Estimates, from a fitted model

Sr11Cu6Se6O11 (RT): ML-estimated electron effective mass = 0.22 m₀
InGaCu3O6 (RT): ML-estimated electron effective mass = 0.9 m₀
Yb0.04Mg0.96SnAs2 (I-42d) (RT): ML-estimated electron effective mass = 0.079 m₀